tetragonal Sn(100) grown on hexagonal GaN(10-10)
functional: ML-r2SCAN+rVV10
remark: this method failed a lab check
ideal work of separation (W_sep): 1.37 J/m^2

VFe₂B₄(010) [Immm]
functional: ML-r²SCAN
surface energy per unit area: 2.52 J/m^2